Output of a DFT surrogate for real and hypothetical materials.

Sn$_{0.7}$Te$_{0.21}$W$_{0.09}$O$_{2.09}$ glass by ML-r2SCAN meta-GGA (remark: a learned potential made the glass) → static k value 15.4
Au2(S2O5)(SO3)2 (C2/c), O vacancy by ML-HSE06 hybrid DFT (remark: further charges may be stable) → transition level ε(1+/0) measured from the VBM 0.73 eV
intermetallic Ti$_{2}$AgAl$_{3}$ (R$\bar{3}$m, no. 166) by ML-r2SCAN meta-GGA → E$_{f}$ -0.34 eV per atom
SeAu$_{6}$Ge (R$\bar{3}$m, no. 166) by ML-r2SCAN meta-GGA → G-modulus 12.5 GPa
silicon strontium oxynitride glass (Si$_{0.95}$Sr$_{0.05}$O$_{1.254}$N$_{0.464}$) by ML-HSE06 hybrid DFT (remark: a learned potential made the glass) → estimated bandgap energy with band tails included 4.56 eV
PdGe (011) [Pnma]/CdTe (110) [F$\bar{4}$3m] Schottky contact by ML-r2SCAN+rVV10 with HSE06 band edges (remark: this method failed a lab check) → barrier height Φ$_{Bn}$ 0.41 eV
YFeO$_{3}$ (yttrium iron oxide) (Pnma, no. 62), (001) slab by ML-r2SCAN meta-GGA → E$_{surf}$ 1.43 J/m²
Y (Fm$\bar{3}$m, no. 225), dilute Pd solute by ML-r2SCAN meta-GGA → solution enthalpy referenced to the pure solute element -1.04 eV
Cu$_{3}$Au (111)/corundum-structured In$_{2}$O$_{3}$ (0001) by ML-r2SCAN+rVV10 (remark: this method failed a lab check) → separation work 1.31 J/m²
Na$_{2}$Te (111) [Fm$\bar{3}$m] with a WS$_{2}$ (0001) [P6$_{3}$/mmc] overlayer by ML-r2SCAN+rVV10 (remark: this method failed a lab check) → ideal work of separation (W$_{sep}$) 0.26 J/m²
Ta$_{0.52}$Si$_{0.41}$Y$_{0.07}$O$_{2.23}$ glass by ML-r2SCAN meta-GGA (remark: a learned potential made the glass) → estimated bandgap energy with band tails included 3.88 eV
Bf-TiB by ML-r2SCAN meta-GGA → electron-phonon resistivity at 300 K 13.7 uOhm cm
SrCeCuSe$_{2}$Ti (Cmcm, no. 63) by ML-HSE06 hybrid DFT → estimated electronic band gap 0.00 eV
Y₃MnInSe₇ (P6₃) by ML-r2SCAN meta-GGA → E$_{f}$ -1.63 eV per atom
Pm-3n Mo3Ga(111) on R-3c Al2O3(0001) by ML-r2SCAN+rVV10 with HSE06 band edges (remark: this method failed a lab check) → barrier height Φ$_{Bn}$ 3.95 eV
ML WSi$_{2}$N$_{4}$ contacted by Sb (01$\bar{1}$2) by ML-r2SCAN+rVV10 → unrelaxed W$_{sep}$ 0.32 J/m²
Bi2Mo3O12 (P-4), (001) surface by ML-r2SCAN+rVV10 → E$_{vac}$ − E$_{VBM}$ 8.24 eV
CaCdF$_{4}$ (calcium cadmium fluoride) (Cmcm, no. 63) by ML-HSE06 hybrid DFT → clamped-ion dielectric permittivity ε(∞) 2.10
ScAg$_{7}$Ge$_{3}$Se$_{7}$S$_{4}$ (P2$_{1}$/c, no. 14) by ML-r2SCAN meta-GGA → r2SCAN-BTE orientationally averaged lattice thermal conductivity at 300 K in the isotopically pure limit 0.264 W m-1 K-1
Sb$_{3}$AsO$_{6}$ (Pc, no. 7), arsenic vacancy migration, ion charge: 3, path: the easiest by ML-r2SCAN on a learned potential's paths → activation barrier for hopping 1.32 eV
ML WSSe (Se side down) contacted by Ag (100) by ML-r2SCAN+rVV10 with HSE06 band edges (remark: this method failed a lab check) → barrier height Φ$_{Bn}$ 0.76 eV
Cs$_{2}$PtC$_{18}$H$_{18}$Br$_{6}$ (P$\bar{3}$m1, no. 164) by ML-HSE06 hybrid DFT → estimated electronic band gap 1.08 eV
stack of two PdSeS monolayers by ML-r2SCAN+rVV10 (remark: this method failed a lab check) → work of adhesion (W$_{ad}$) 0.413 J/m²
beta-Ca$_{3}$Al$_{2}$N$_{4}$, Si$_{\mathrm{N}}$, in the growth that favours it most by ML-r2SCAN with HSE06 band edges (remark: further charges may be stable) → formation energy with the Fermi level at midgap 4.21 eV